At the ML-r²SCAN on a learned potential's paths level, strontium vacancy hopping in SrPdO₃ (Cmce, #64) (ion charge: 2, path: the easiest) shows a migration barrier of 2.00 eV.

At the ML-r²SCAN+U on a learned potential's paths level, Ca migration by the interstitial mechanism in CaV2O4 (I41/a) (charge: 2, path: the easiest) shows a migration barrier of 0.32 eV.

According to ML-r²SCAN on a learned potential's paths, selenium vacancy hopping in LaGaSe₃ (Pnma, #62) (ion charge: -2, path: the easiest) has a migration barrier of 0.79 eV.

At the ML-r²SCAN on a learned potential's paths level, gallium vacancy hopping in Ga₂SiO₃ (Pnma, #62) (ion charge: 2, path: the easiest) shows a migration barrier of 0.56 eV.

According to ML-r²SCAN on a learned potential's paths, oxygen vacancy hopping in BaAl₁₂O₁₉ (P6₃/mmc, #194) (ion charge: -2, path: the easiest) has a migration barrier of 1.54 eV.

At the ML-HSE06 on a learned potential's paths level, sodium vacancy hopping in NaUO₂(NbO₃)₃ (C2/c, #15) (ion charge: 1, path: the easiest) shows a migration barrier of 1.76 eV.

According to ML-r²SCAN on a learned potential's paths, niobium vacancy hopping in Nb (path: the easiest) has a migration barrier of 0.49 eV.

According to ML-r²SCAN on a learned potential's paths, germanium vacancy hopping in Sc₅Sn₂Ge₂ (Cmce, #64) (path: the easiest) has a migration barrier of 1.70 eV.

At the ML-r²SCAN on a learned potential's paths level, oxygen vacancy hopping in Y₆Ti₁₇O₄₃ (F4̄3m, #216) (ion charge: 3, path: the easiest) shows a migration barrier of 0.71 eV.

At the ML-r²SCAN+rVV10 on a learned potential's paths level, K migration by the vacancy mechanism in Fr2KI3 (P-3m1) (charge: 1, path: the easiest) shows a migration barrier of 0.67 eV.

According to ML-r²SCAN on a learned potential's paths, vanadium vacancy hopping in V₃Au (Pm3̄n, #223) (path: the easiest) has a migration barrier of 0.88 eV.

According to ML-HSE06 on a learned potential's paths, sodium diffusing interstitially in natalyite (NaVSi₂O₆) (ion charge: 1, path: the easiest) has a migration barrier of 0.58 eV.

At the ML-r²SCAN on a learned potential's paths level, oxygen vacancy hopping in Sr₂Cu₃O₅ (Cmmm, #65) (ion charge: -2, path: the easiest) shows a migration barrier of 1.05 eV.

At the ML-HSE06 on a learned potential's paths level, Cu migration by the interstitial mechanism in Cu5ScO4 (P-3m1) (charge: 2, path: the easiest) shows a migration barrier of 0.26 eV.

At the ML-r²SCAN on a learned potential's paths level, oxygen vacancy hopping in Hf₇ZrO₁₆ (P1, #1) (ion charge: -2, path: the easiest) shows a migration barrier of 0.69 eV.

According to ML-r²SCAN on a learned potential's paths, Os migration by the interstitial mechanism in BaOs2Si2 (I4/mmm) (path: the easiest) has a migration barrier of 1.53 eV.